Estimated by a model fitted to DFT

Formula & Functional & Work of separation per unit area [J m-2] \\
\hline
film of orthorhombic PbBr$_{2}$(001) on rhombohedral RbYS$_{2}$(0001) & surrogate r²SCAN+rVV10 & 0.22 \\